Estimated by a model fitted to DFT

{"formula": "c-Si", "case": "substitutional Be impurity adjacent to a substitutional In impurity (BeSi–InSi)", "xc": "surrogate HSE06", "remark": "shallow levels aren't counted", "double acceptor level (-1/-2) above Ev [eV]": 0.58}
{"formula": "zinc-blende InP", "case": "interstitial H adjacent to interstitial Li (H_i–Li_i)", "xc": "ML-estimated HSE06", "remark": "shallow levels aren't counted", "transition level (+2/0) above Ev [eV]": 0.82}
{"formula": "zinc-blende GaP", "sg": "F-43m", "case": "Li on Ga's site next to Li on Ga's site", "xc": "ML-estimated HSE06", "remark": "shallow levels aren't counted", "double acceptor level (-1/-2) above Ev [eV]": 0.72}
{"formula": "zinc-blende CdTe", "sg": "F-43m", "case": "substitutional Ta impurity at the Cd site adjacent to interstitial Cr (Ta_Cd–Cr_i)", "xc": "ML-estimated HSE06", "remark": "shallow levels aren't counted", "double donor level (+2/+1) above Ev [eV]": 0.56}
{"formula": "monoclinic ZrO2", "sg": "P21/c", "case": "Ga on Zr's site next to interstitial O", "xc": "ML-HSE06", "remark": "shallow levels aren't counted", "double donor level (+2/+1) above Ev [eV]": 0.54}
{"formula": "ordered Hf0.5Zr0.5O2", "sg": "Pc", "case": "substitutional Ge impurity at the Zr site adjacent to a substitutional Na impurity at the Zr site (GeZr–NaZr), long-range-ordered alloy", "xc": "ML-predicted HSE06", "remark": "shallow levels aren't counted", "transition level (-3/-5) above Ev [eV]": 4.67}
{"formula": "ZrSiO4", "sg": "I41/amd", "case": "substitutional Y impurity at the Si site adjacent to interstitial Li (Y_Si–Li_i)", "xc": "ML-predicted HSE06", "remark": "shallow levels aren't counted", "double donor level (+2/+1) above Ev [eV]": 0.36}
{"formula": "ferroelectric orthorhombic HfO2", "case": "interstitial Co adjacent to a native O interstitial (Co_i–O_i)", "xc": "ML-predicted HSE06", "remark": "shallow levels aren't counted", "double donor level (+2/+1) above Ev [eV]": 1.81}
{"formula": "wurtzite AlN", "sg": "P63mc", "case": "substitutional Cl impurity at the N site adjacent to interstitial Ni (Cl_N–Ni_i)", "xc": "ML-predicted HSE06", "remark": "shallow levels aren't counted", "donor level (+1/0) above Ev [eV]": 4.91}
{"formula": "rutile SnO2", "sg": "P42/mnm", "case": "C on O's site next to Mg on Sn's site", "xc": "surrogate HSE06", "remark": "shallow levels aren't counted", "transition level (+4/+2) above Ev [eV]": 1.58}
{"formula": "β-Ga2O3", "case": "substitutional Re impurity at the Ga site adjacent to a substitutional Zr impurity at the Ga site (ReGa–ZrGa)", "xc": "surrogate HSE06", "remark": "shallow levels aren't counted", "triple donor level (+3/+2) above Ev [eV]": 2.15}
{"formula": "diamond-cubic Ge", "sg": "Fd-3m", "case": "substitutional O impurity adjacent to a substitutional Si impurity (OGe–SiGe)", "xc": "surrogate HSE06", "remark": "shallow levels aren't counted", "acceptor level (0/-1) above Ev [eV]": 0.65}